# Approximate values from a learned model for known or invented materials (not first-principles results)

With ML-r2SCAN+rVV10, we obtain for 2L-BiOI (remark: this method failed a lab check) a work of separation of 0.270 J/m2.
With ML-r2SCAN+rVV10, we obtain for 2L-VTe<sub>3</sub> (remark: this method failed a lab check) a work of separation of 0.378 J/m2.
Calculations on 2L-TaNi<sub>2</sub>Te<sub>3</sub> with ML-r2SCAN+rVV10 (remark: this method failed a lab check) yield a work of separation of 0.354 J/m2.
Calculations on 2L-BaSb<sub>2</sub>F<sub>12</sub> with ML-r2SCAN+rVV10 (remark: this method failed a lab check) yield a work of separation of 0.284 J/m2.
Calculations on 2L-VPS<sub>3</sub> with ML-r2SCAN+rVV10 (remark: this method failed a lab check) yield a work of separation of 0.264 J/m2.
Calculations on bilayer PbGaS3 with ML-r2SCAN+rVV10 (remark: this method failed a lab check) yield a work of separation of 0.299 J/m2.
With ML-r2SCAN+rVV10, we obtain for 2L-MnSb<sub>2</sub>S<sub>4</sub> (remark: this method failed a lab check) a work of separation of 0.329 J/m2.
Calculations on 2L-TiVS<sub>4</sub> with ML-r2SCAN+rVV10 (remark: this method failed a lab check) yield a work of separation of 0.344 J/m2.
With ML-r2SCAN+rVV10, we obtain for 2L-MoO<sub>2</sub>F<sub>2</sub> (remark: this method failed a lab check) a work of separation of 0.297 J/m2.
Calculations on 2L-ZrTeS with ML-r2SCAN+rVV10 (remark: this method failed a lab check) yield a work of separation of 0.283 J/m2.
Calculations on 2L-Ni<sub>2</sub>AsTe<sub>2</sub> with ML-r2SCAN+rVV10 (remark: this method failed a lab check) yield a work of separation of 0.379 J/m2.
With ML-r2SCAN+rVV10, we obtain for 2L-ZrTe (remark: this method failed a lab check) a work of separation of 0.493 J/m2.